Co2YSbO6 in Fm-3m by ML-HSE06 => electronic permittivity 4.21
AgAlBr2Cl2 in C2/c by ML-r2SCAN => electronic permittivity by r2SCAN 2.94
TiVO4(OH) in P4bm by ML-r²SCAN+U and HSE06 => electronic permittivity 4.01
Ti6ZnFe7Si6O32 in P21 by ML-HSE06 => electronic permittivity 3.83
BaVCrO5 in C2/c by ML-HSE06 => electronic permittivity 4.45
Ag2FeGaS4 in P-3m1 by ML-HSE06 => electronic permittivity 9.0
In5SnIrSi2O8S in I4 by ML-r2SCAN => electronic permittivity by r2SCAN 6.87
Ce3AlVS7 in P63 by ML-HSE06 => electronic permittivity 6.14
BaMgGeS4 in P21/c by ML-r2SCAN => electronic permittivity 4.51
La2InAlO6 in I4/m by ML-r²SCANh => electronic permittivity 4.25
Li6UVO8 in P-1 by ML-r²SCAN+U and HSE06 => electronic permittivity 3.66
ordered Hg0.5Mg0.5S in P-4m2 by ML-r2SCAN => electronic permittivity 5.62